# Predictions of a model fitted to DFT for real and hypothetical materials (not calculations)

A (0 1 1) slab of MnFeHfN₃ in Pc was studied in ML-r2SCAN meta-GGA, where its VBM depth below vacuum equals 4.0 eV. CuAuF₆ in R3̄ was studied in ML-r2SCAN meta-GGA, where its mh* equals 0.7 mₑ.